README: all listed values are machine-learned estimates of what the stated method would give and should not be cited as calculations or measurements. Some random noise has been added.

Going by surrogate HSE, the E_bind (neutral defects, > 0 is attractive) for the hydrogen-palladium pair (H_i–Pd_i) in orthorhombic disilicon dinitride oxide (Si2N2O) (Cmc2_1, no. 36) should be 2.4 eV.
In surrogate HSE, the total binding energy (neutral cluster relative to all its separate neutral parts, positive if bound) associated with the dopant-decorated vacancy Te2Zn2V in diamond cubic Si is 9.3 eV.
Applied to Ga occupying one Si site at the interface between YC₂ and Si (110) (remark: an idealized interface), surrogate r²SCAN gives the segregation energy per atom (most stable interface position minus a position inside the semiconductor) as about -1.3 eV.
Result for Li on Si's site next to interstitial Li in diamond cubic Si (Fd-3m), surrogate HSE level, binding energy (isolated defects minus complex) for neutral pair from neutral constituents: 1.7 eV.
For the interfacial segregation energy of an extra Zn atom between lattice sites located at the Si (100)/Au boundary (remark: an idealized interface), surrogate r²SCAN yields -2.85 eV.
The surrogate r²SCAN dopant segregation energy (best interface site relative to the semiconductor interior, negative if the interface is preferred) for the Ni_i defect at the interface that Si (111) forms with Zr₂Si (remark: an idealized interface) is -1.5 eV.
System: the Cr_C–V_C complex in diamond (C); functional: surrogate HSE; pair binding energy (> 0 is attractive) for neutral defects: about 6.0 eV.
Turning to the dopant-decorated vacancy Bi3V in silicon-I with the Ta interstitial attached, the surrogate HSE interstitial binding energy (relative to the existing neutral cluster and a distant neutral interstitial, positive if bound) amounts to about 1.29 eV.
With exchange and correlation described by surrogate HSE, the E_bind (neutral pair from neutral constituents, positive means attraction) for interstitial H next to interstitial H in anatase TiO2 (I41/amd) is 0.7 eV.
The surrogate HSE complex binding energy (positive means attraction) for neutral defects for the (Au_i–Ag_Ge) defect complex in zinc blende Si0.5Ge0.5 (F-43m, alloy in an ordered configuration) is 1.96 eV.
Property: work of separation after relaxation; system: an interface holding 9.3 atoms/nm² of O between Pt₃Sn (111) and TiC (001) (remark: not checked against measurements); surrogate r²SCAN value: 0.05 J/m².
For reference, the surrogate r2SCAN+rVV10 film-substrate work of separation (including relaxation, with the impurity remaining on the surface where it is more stable) for the Ir (001)/TiO2-ended BaTiO₃ (001) interface after the addition of Zr at a coverage of 1/4 ML (remark: this method failed a lab check: a work of adhesion's change between two substrates) is 3.1 J/m².
The surrogate r2SCAN+rVV10 data give the film-substrate work of separation (including relaxation, with the impurity remaining on the surface where it is more stable) for Ni (001)/RuO₂ (100) with 3.6e14 atoms/cm² of H between film and substrate (remark: this method has passed no lab check, and failed one on pairs that react) as 2.88 J/m².
The interfacial dopant segregation energy that surrogate r²SCAN assigns to the Ni₃Sn₄ (relaxed from COD 2106093)/Ge (110) heterointerface hosting the F_i defect (remark: an idealized interface) is -0.6 eV.
Turning to interstitial Cr at the boundary between Si (110) and a film of NiSi₂ (fluorite type) (remark: an idealized interface), the surrogate r²SCAN interface segregation energy amounts to -2.3 eV.
With surrogate r²SCAN, the interfacial segregation energy for vanadium at an interstitial site at an interface site in the Yb₃Ge₅/Ge (111) stack (remark: an idealized interface) is -0.8 eV.
